Estimates, from a fitted model

Parameter used for SnW₂O₈ (tin tungsten oxide) — ML-estimated elastic constant C44: 29.7 GPa